{"compound": "monoclinic TmCuW2O8", "space_group": "No. 13", "system": "at 300 K", "method": "ML-r2SCAN+U", "lattice heat conductivity [W/mK]": 1.62}
{"compound": "rhombohedral NaCrS2", "space_group": "No. 160", "system": "at 300 K", "method": "ML-r²SCAN", "lattice heat conductivity [W/mK]": 7.6}
{"compound": "orthorhombic V4PdPtS12", "space_group": "No. 43", "system": "at 300 K", "method": "ML-r²SCAN", "lattice heat conductivity [W/mK]": 2.92}
{"compound": "monoclinic FeRuP4", "space_group": "No. 10", "system": "at 300 K", "method": "ML-r²SCAN", "lattice heat conductivity [W/mK]": 44}
{"compound": "monoclinic InGa2CrS6", "space_group": "No. 15", "system": "at 300 K", "method": "ML-r2SCAN+rVV10", "lattice heat conductivity [W/mK]": 3.02}
{"compound": "orthorhombic Sc6CrGe2S14", "space_group": "No. 23", "system": "at 300 K", "method": "ML-r²SCAN", "lattice heat conductivity [W/mK]": 2.09}
{"compound": "monoclinic Cs2Al2Te4WO15", "space_group": "No. 15", "system": "at 300 K", "method": "ML-r²SCAN", "lattice heat conductivity [W/mK]": 1.06}
{"compound": "orthorhombic HgZnS2", "space_group": "No. 33", "system": "at 300 K", "method": "ML-r²SCAN", "lattice heat conductivity [W/mK]": 1.06}